A fitted model's guesses.

| crystal | symmetry | method | remark | result |
|---|---|---|---|---|
| RuTa on an a-HfO$_{2}$ substrate | - | ML-DFT (r2SCAN) | a learned potential made the glass | ideal work of separation with unrelaxed surfaces 3.06 J m⁻² |
| amorphous SiO$_{2}$/HfO$_{2}$ gate stack with 75% Ti–25% Ca oxide dipole layer | - | ML-DFT (r2SCAN) | a learned potential made the glass; this method failed a lab check; the HfO2 is largely crystalline | threshold voltage shift -0.266 V |
| melt-quenched amorphous Ge$_{23}$Sb$_{32}$Se$_{45}$ | - | ML-r2SCAN+D3 | a learned potential made the glass | per-atom formation energy -0.09 eV/atom |
| C$_{16}$H$_{17}$NO$_{3}$S | P-1 | ML-r2SCAN+rVV10 | - | formation energy -0.16 eV/atom |